# Learned estimates of DFT results

crystal & space group & case & method & remark & result \\
\hline
monoclinic CaGaO$_{2}$(OH) & P2$_{1}$/c & - & ML-DFT (r2SCAN) & - & phonon contribution to the Helmholtz free energy (T = 600 K) 9 meV per atom \\
monoclinic La$_{8}$ZnGa$_{2}$ & C2/m & - & ML-DFT (r2SCAN) & - & total DOS at the Fermi energy 0.91 per eV per atom \\
hexagonal Ir$_{13}$Au$_{3}$ & P$\bar{6}$m2 & - & ML-DFT (r2SCAN) & - & min(E$_{non}$-FM) − E$_{FM}$ 0 meV per magnetic atom \\
Li2Y2Cd3Te7 & P212121 & at 300 K & ML-r²SCAN+rVV10 & - & thermal diffusivity due to phonons 0.84 mm²/s \\
cubic Sr$_{2}$GaMnO$_{6}$ & Fm$\bar{3}$m & - & ML-DFT (r2SCAN) & - & lowest plasmon energy ħω_pl 1.2 eV \\
monoclinic IrPt$_{3}$Si$_{4}$ & Pm & - & ML-DFT (r2SCAN) & - & shear wave velocity 2.72 km s⁻¹ \\
Zn2InSn5 & Cm & - & ML-DFT (r2SCAN) & - & total DOS at the Fermi energy 0.404 per eV per atom \\
hexagonal La$_{5}$MnCu$_{4}$Pt$_{4}$Pb$_{3}$ & P6$_{3}$/mcm & - & ML-DFT (r2SCAN) & - & ε$_{2}$ at 3 eV excluding the intraband (Drude) term 13.3 \\
orthorhombic Mg$_{4}$Co$_{3}$NiAs$_{8}$O$_{28}$ & Imma & - & ML-r²SCAN+U & - & DOS effective mass m$_{d}$* of the conduction band 0.38 m_e \\
orthorhombic LaRuAl$_{4}$ & Pmma & - & ML-DFT (r2SCAN) & - & ε$_{2}$ at 633 nm 24.0 \\
P6$_{3}$/mmc SrCuAs(10$\bar{1}$2)/I4$_{1}$/amd ScVO$_{4}$(101) interface & - & - & ML-r²SCAN+rVV10 with HSE06 band edges & - & conduction band discontinuity ΔE$_{c}$ (positive if higher in SrCuAs) 0.44 eV \\
trigonal Sc$_{2}$Be$_{2}$Zn$_{4}$Co$_{9}$Sn & P$\bar{3}$m1 & - & ML-DFT (r2SCAN) & - & elastic modulus (E) 163 GPa \\
SrFe2Sb2Mo2O10 & P-1 & - & ML-hybrid DFT (HSE06) & - & estimated minimum direct energy gap 1.87 eV \\
HfVZn & P4/nmm & - & ML-DFT (r2SCAN) & - & C$_{11}$ 174 GPa \\
trigonal BaRuTeO$_{6}$ & P312 & - & ML-r²SCAN shifted to the HSE06 gap & - & n$_{⊥c}$ (λ = 589 nm) 2.28 \\
rhombohedral silver niobate & R$\bar{3}$c & Ni substitutional on Nb & ML-DD-RSH-CAM & further charges may be stable & (0/1-) level's depth below the conduction band minimum 2.36 eV \\
monoclinic CaMg$_{2}$Ga$_{2}$N$_{4}$ & Cm & - & ML-DFT (r2SCAN) & - & phonon cutoff frequency 744 cm⁻¹ \\
trigonal Ba$_{3}$Se$_{2}$S & P$\bar{3}$m1 & - & ML-r²SCAN+rVV10 & - & phonon contribution to the Helmholtz free energy (T = 200 K) -14.8 meV per atom \\
triclinic CsY$_{3}$Te$_{12}$Au$_{2}$Se$_{3}$ & P$\bar{1}$ & - & ML-hybrid DFT (HSE06) & - & estimated minimum direct energy gap 1.05 eV \\
TaRh6Ga & P4/mmm & - & ML-DFT (r2SCAN) & - & total DOS at the Fermi energy calculated with SOC 0.70 per eV per atom \\
rhombohedral ScNiMgIn & R3m & - & ML-DFT (r2SCAN) & - & ε$_{2}$ at 633 nm 13.2 \\
orthorhombic Cu$_{2}$CdSiTe$_{2}$S$_{2}$ & Fmm2 & - & ML-DFT (r2SCAN) & - & Frohlich coupling strength for holes 0.60 \\
tetragonal Zn$_{3}$Ga$_{5}$Ag$_{20}$Pd$_{2}$ & I$\bar{4}$m2 & - & ML-DFT (r2SCAN) & - & ε$_{2}$ at 1.5 eV excluding the intraband (Drude) term 18.3 \\
V12Rh3Pt & Pmmm & - & ML-DFT (r2SCAN) & - & B/G 2.12 \\
triclinic Sc$_{17}$Mo$_{3}$TcO$_{35}$F & P1 & - & ML-DFT (r2SCAN) & - & specific isochoric heat capacity c$_{v}$ at T = 298 K 0.611 J/g·K \\
orthorhombic Y$_{3}$ZnGa$_{4}$ & Pmma & - & ML-DFT (r2SCAN) & - & ε$_{2}$ at 0.75 eV excluding the intraband (Drude) term 36.4 \\
Pbam Ti$_{9}$Se$_{2}$(010) deposited on Fm$\bar{3}$m Rh(111) & - & - & ML-r²SCAN+rVV10 & - & contact potential -1.16 eV \\
triclinic C$_{15}$H$_{17}$F$_{2}$NO & P$\bar{1}$ & - & ML-r²SCAN+rVV10 & - & mean atomic volume 8.70 Å³ per atom \\
orthorhombic Ca$_{3}$Ni$_{6}$Sn$_{5}$ & Immm & - & ML-DFT (r2SCAN) & - & Q$_{LSP}$ (−ε′/ε″) at 633 nm 0.26 \\
monoclinic La$_{4}$GaTe$_{2}$O & P2/m & - & ML-DFT (r2SCAN) & - & ε$_{2}$ at 1 eV excluding the intraband (Drude) term 17.4 \\
K2NaAmV4NiO14 & P1 & - & ML-DFT (r2SCAN) & - & highest spin moment in any atom-centred sphere 5.15 μ_B \\
orthorhombic Sr$_{5}$Ge$_{2}$P$_{6}$ & Ama2 & - & ML-DFT (r2SCAN) & - & average phonon frequency 179 cm⁻¹ \\